Estimates from a network trained on simulations for known or invented materials (not first-principles results):

With ML-HSE06, we obtain for Sc4MgAs4Te [P4/nmm, No. 129] a predicted electronic band gap of 0.00 eV.
With ML-HSE06, we obtain for NaZn2GaSe2S2 [P-1] a predicted electronic band gap of 2.84 eV.